These calculated values have been blurred a little, so none is exact.

Method: approximate HSE06; property: pair binding energy (positive = bound) for neutral pair from neutral constituents; structure: Ca on Ga's site next to Ca on Ga's site in wurtzite GaN (P63mc); value: 0.6 eV.
The approximate r2SCAN work of adhesion Wad for rigid separation for a crystalline HfTiC2/amorphous HfO2 stack, with 7 O/nm² at the interface (remark: a learned potential made the glass) is 3.47 J/m².
In approximate HSE06, the pair binding energy (positive = bound) for neutral pair from neutral constituents associated with the complex formed by a W substitutional on In and a Li substitutional on Zn in indium gallium zinc oxide (P2/m, long-range-ordered alloy) is about 2.6 eV.
Going by approximate r2SCAN+rVV10 with HSE06 band edges, the VBO (GeSe − CdPSe3) for CdPSe3 on GeSe (remark: this method failed a lab check: barrier for holes) should be about 0.89 eV.
We consider F on O's site next to Y on Zr's site in HfZrO4 (Pc, an ordered alloy), for which the approximate HSE06 pair binding energy (positive = bound) for neutral pair from neutral constituents is 5.26 eV.
The energy required to form a vacancy that approximate r2SCAN assigns to Ta-vacancy-assisted migration of Ta-site Pd in elemental tantalum (Im-3m, bcc) is about 3.28 eV.
Going by approximate r2SCAN, the energy of an interstitial in Si away from the interface, relative to the main interface site for an interfacial N_Ge or N_Si defect in the Si0.5Ge0.5/Si(001) heterostructure (1.69 x 10^14 cm^-2) (remark: another sort of site lies lower; the alloy is an ordered stand-in) should be about -0.1 eV.
The table lists the approximate r2SCAN+rVV10 with HSE06 band edges CBO (GaTe − Mo0.75W0.25S2) for a GaTe/Mo0.75W0.25S2 heterobilayer as 0.40 eV.
Going by approximate r2SCAN, the energy of segregation to the interface from within AlN for Sc incorporated on Al or Ga sites at the AlN/GaN(0001) heterojunction interface (0.71 x 10^14 cm^-2) should be about 0.0 eV.
Note that the approximate r2SCAN+rVV10 with HSE06 band edges VBO (ZnTe − Ba2OTe) for F-43m ZnTe(110) deposited on P4/nmm Ba2OTe(001) is about 0.2 eV.
When In replacing Ge or Si at the interface between Ge and the Si(110) substrate (0.8 x 10^14 cm^-2) is treated with approximate r2SCAN, the dopant segregation energy (interface minus Si bulk) is about -0.3 eV.
The approximate HSE06 energy of the highest-lying transition state in which the impurity atom moves for N-vacancy-assisted migration of N-site As in boron nitride (P63/mmc, hexagonal, singly positive) is about 4.1 eV.
The approximate r2SCAN number for the work of adhesion Wad for rigid separation of crystalline NbC on amorphous ZrO2 with 2 O/nm² between them (remark: a learned potential made the glass) is 4.32 J/m².
Result for Sb in place of N at the interface of Al0.25Ga0.75N on GaN(0001) (0.71×10¹⁴ per cm²), approximate r2SCAN level, energy of segregation to the interface from within GaN: about -0.03 eV.
Approximate r2SCAN+rVV10 with HSE06 band edges Schottky barrier height for electrons for P63/mmc Cr2AlC(0001) on I-42d CuGaTe2(110) (remark: this method failed a lab check: a barrier's change between two metals on one substrate): 0.50 eV.
The approximate HSE06 (VASP, on a learned potential's structure, coarse mesh) value of the average segregation energy per defect for the Σ17(530) Cu GB with S_Cu at the tight site is -1.61 eV.
In the approximate r2SCAN description of Be substituting for Ge or Si at the interface between Si0.5Ge0.5 and the Ge(001) substrate (1.55 x 10^14 cm^-2) (remark: the alloy is an ordered stand-in), the dopant segregation energy (interface minus Ge bulk) is 0.05 eV.
At the approximate HSE06 level, the metastable (+/0) CTL below the CBM for Y on La's site next to interstitial H in hexagonal La2O3 (P-3m1) is 0.53 eV.
